Neural-network predictions for materials that may not exist:

At the ML-r2SCAN with HSE06 band edges level, interstitial H in Be2ZnO3 in P-3m1 (in the growth that favours it most) (remark: further charges may be stable) shows a formation energy with Fermi level in mid gap of 1.81 eV.
According to ML-r2SCAN, a neutral vacant N site (VN) in orthorhombic CaLaNiN in Cmcm, #63 (N-rich) has a defect formation energy of 2.68 eV.
At the ML-HSE06 + SOC level, Al0.5625Ga0.4375N/In0.1875Ga0.8125N on Al0.1875Ga0.8125N(0001) (remark: this method failed a lab check) shows a hole barrier from the first layer into the second of -0.63 eV.
According to ML-r2SCAN, rhombohedral BaY3Rh4 in R-3m, #166 has a plasma frequency of 4.21 eV.
At the ML-r2SCAN+rVV10 level, a film of Pnma LaRhO3(100) on P63/mmc MoSe2(0001), coincidence cell 2 (remark: this method failed a lab check) shows a work of separation of 0.61 J/m².
According to ML-r2SCAN, trigonal Tl3GaSb2Te2Se4 in P-3m1, #164 has an electronic permittivity of 18.3.
According to ML-HSE06, Li on Zn's site in Cu2ZnSnSeS3 in P1 (remark: further charges may be stable) has a transition level above valence band (0/-1) of 0.06 eV.
According to ML-r2SCAN, TaV on amorphous Al2O3 (remark: a learned potential made the glass) has a unrelaxed work of separation of 3.13 J/m².
According to ML-r2SCAN, the (1 1 2) surface plane of tetragonal Bi2MoO6 in I-42m, #121 has a surface energy of 0.42 J/m².
According to ML-r2SCAN, the (1 1 0) surface plane of orthorhombic Mg4PdGa2 in Cmmm, #65 has a work function of 3.58 eV.
At the ML-r2SCAN+rVV10 level, orthorhombic TiPO4(NO3) in Pcca, #54 shows an estimated band gap of 2.66 eV.
At the ML-r2SCAN level, amorphous Al46Y25Sb19Ta10 oxide (remark: a learned potential made the glass) shows an estimated gap with tail states of 3.70 eV.
At the ML-r2SCAN level, monoclinic Sc2Ru3Rh7Au2 in Cm, #8 shows a resistivity at 300 K of 35.0 μΩ cm.
According to ML-HSE06, a Hf-on-O substitution (HfO) in anticotunnite lithium oxide (remark: further charges may be stable) has a transition level above valence band (+1/0) of 4.06 eV.
At the ML-r2SCAN level, Zr4Ti4Sn4CN3 in I4/m shows a bulk modulus of 136 GPa.
At the ML-r2SCAN with HSE06 band edges level, a HfW2 contact on InGaP2(001) (remark: this method failed a lab check) shows an electron barrier of 0.70 eV.
According to ML-r2SCAN with HSE06 band edges, N on O's site in SiO2 in P3221 (in the growth that favours it most) (remark: further charges may be stable) has a formation energy with Fermi level in mid gap of 2.41 eV.
According to ML-HSE06, a La self-interstitial (La_{i}) in orthorhombic La2AgGaS5 in Cmc21, #36 (remark: further charges may be stable) has a transition level above valence band (+1/0) of 2.04 eV.
At the ML-HSE06 level, tetragonal RbCsSnCl6 in I-4, #82 shows an estimated band gap of 4.47 eV.
According to ML-r2SCAN+rVV10, amorphous Au55Ta25B20 oxide (remark: a learned potential made the glass) has a formation energy of -1.85 eV/atom.
At the ML-r2SCAN level, rhombohedral Cd3RhO6 in R-3, #148 shows a shear modulus of 36.7 GPa.
According to an ML model of a dielectric-dependent hybrid + SOC, K0.5Ag0.5Nb0.75Sb0.25O3/CaSnO3, pseudomorphic on NaNbO3(001) (remark: this method failed a lab check) has a hole barrier from the first layer into the second of 1.05 eV.
According to ML-r2SCAN, monoclinic YMo(VO4)3 in P21/c, #14 has a shear modulus of 24.2 GPa.